At ambient conditions the ML-estimated thermal expansion coefficient of Mn0.84Zn0.16O (manganese zinc oxide) is 9.5 10⁻⁶/K.